Learned estimates of DFT results (not first-principles results).

| Crystal | Symmetry | Functional | Shear modulus [GPa] |
|---|---|---|---|
| Sn<sub>2</sub>Pd<sub>3</sub> | No. 123 | ML-r2SCAN+rVV10 | 33.7 |